Pt3InGe5 [Pmn2_1]
functional: ML-r2SCAN
Young's modulus: 118 GPa

ZrTi2Nb [Pmm2]
functional: ML-r2SCAN
wavelength (dip in reflectance): 461 nm